Approximate values: calculated results with some random noise added.

Modelling Zr hopping between interstitial positions in anatase TiO₂ (I4₁/amd, q=+4) with approximate DFT (r2SCAN), one finds that the migration barrier (in all three dimensions) is about 2.1 eV.
Turning to B substituting for Ge in plane 2 (site 2, 4 Ge neighbors) at the a-Ti₀.₅₀Ge₀.₅₀/Ge interface, sample 1, the approximate HSE06 (Ansatz, unrelaxed, k points: 2) segregation energy from the bulk amounts to -0.1 eV.
Estimated conduction offset (film less substrate) for tetragonal Bi₂O₂Se (103) grown on α-Ge₃N₄ (101̄0) (approximate r2SCAN+rVV10 with HSE06 band edges): -2.35 eV.
[approximate HSE06 + spin-orbit coupling] The electron barrier from the first layer into the second for In0.875Ga0.125As/GaAs0.625Sb0.375 on InP(001) is 0.48 eV.
In the case of P4/nmm CuMnAs(001) on I4/mmm BaO2(001) (remark: this method failed a lab check: work of separation), the work of separation from approximate r2SCAN+rVV10 is about 2.38 J/m².
Evaluating the hole barrier for a Ge channel with an a-Ca₀.₇Ga₀.₃O₀.₉₉N₀.₁₁ dielectric (remark: a learned potential made the glass; this method failed its lab check) with approximate r2SCAN with hybrid band edges gives about 1.98 eV.
The approximate hybrid DFT (HSE06) prediction for the binding energy (positive if they attract) (between neutral defects) of the Hf_Si-Hf_Si complex in β-Si₃N₄ is 0.1 eV.
The approximate HSE06 + spin-orbit coupling functional places the hole barrier from the first layer into the second for the junction between In₀.₆₈₇₅Ga₀.₃₁₂₅As₀.₀₆₂₅P₀.₉₃₇₅ and Ga₀.₅₆₂₅In₀.₄₃₇₅P, coherently strained to (001)-oriented GaAs at about 0.05 eV.
The approximate hybrid DFT (HSE06) functional places the binding energy (positive if they attract) (between neutral defects) for a vacancy of O next to interstitial H in cubic Y2O3 (Ia-3) (remark: the atom fills the vacancy) at 3.13 eV.
At the approximate DFT (r2SCAN) level, the upper bound on the migration barrier (in all three dimensions) for vanadium migration by the vacancy mechanism in TiSi2 (Fddd, C54, on Ti's site, paired with a vacancy of Ti) is about 4.41 eV.
If you need the shift of the electron barrier for Al_Si in the film at the a-Ti₀.₆₂(Si,Ge)0.38/Si₀.₅Ge₀.₅ interface (sample 4, site 4, neighbors: 6 Ti, 2 Ge, 2 Si), approximate r2SCAN (VASP, relaxed) gives -0.1 eV.
For reference, the approximate r2SCAN+rVV10 with HSE06 band edges hole barrier from the lower sheet into the upper for MoTe₂/BiBrTe bilayer (remark: this method failed a lab check: barrier for holes) is about -0.1 eV.
Going by approximate r2SCAN+rVV10, the unrelaxed work of separation for monolayer MoSi₂N₄ on a Mg (0001) electrode should be 0.34 J/m².
Approximate r2SCAN+rVV10 with HSE06 band edges predicts the valence offset (film less substrate) for cubic CdSe (110) grown on bixbyite Lu₂O₃ (110) to be 1.09 eV.
Note on the Sb_Sn-V_Sn complex in tetragonal rutile SnO₂ (remark: the host may rearrange around Sb_Sn–v_Sn(0); Sb_Sn–v_Sn can rearrange into a lower defect): metastable transition level above valence band (0/-1) with approximate hybrid DFT (HSE06) is 2.35 eV.
